{"formula": "Ag/GaN(10-10)", "xc": "ML-r2SCAN with HSE06 band edges", "remark": "this method failed a lab check", "n-type Schottky barrier [eV]": 1.36}
{"formula": "Y4MgPa2Nb2In2O20", "sg": "I4mm", "xc": "ML-r²SCAN", "effective mass of a hole (m*h) [m₀]": 1.93}
{"formula": "BaIr4Ge6", "sg": "I-42m", "case": "Ba and Ge on each other's sites, charge: 0", "xc": "ML-r²SCAN", "close anti-site pair energy [eV]": 4.50}
{"formula": "SrGeO3(11-1) (C2/c)/Pr2O2Te(101) (I4/mmm) heterojunction, fit 2", "xc": "ML-r2SCAN+rVV10 with HSE06 band edges", "remark": "4f levels left out", "valence band step from Pr2O2Te to SrGeO3 [eV]": -3.92}